All results below come from a machine-learned surrogate that estimates what the named method would give; none is a calculation or measurement. Some random noise has been added.

System: Zr(0001) bonded to TiSi(110) with 3.4 atoms of F per square nanometre in between (remark: not checked against measurements); functional: ML-r2SCAN; work of separation: 2.4 J m⁻².
Next is Fe on Ga's site next to interstitial Cr in wurtzite GaN (P63mc), where ML-HSE06 puts the complex binding energy (positive = bound) for neutral pair from neutral constituents at 2.55 eV.
ML-r2SCAN | TiN(001) bonded to Al-terminated V2AlC(0001) with Ti at 0.40 monolayer coverage in between (remark: not checked against measurements) | work of separation | 2.97 J m⁻²
Question: For the Pt interstitial at an interface site in the a-Y2O3/SiGe(100) stack (remark: an idealized interface; a learned potential made the glass), what is the best-site segregation energy in ML-r2SCAN? Answer: -0.99 eV.
The ML-r2SCAN functional places the segregation energy per dopant atom for an extra Hf atom between lattice sites in the interfacial region of Pt/Si(100) (remark: an idealized interface) at -4.6 eV.
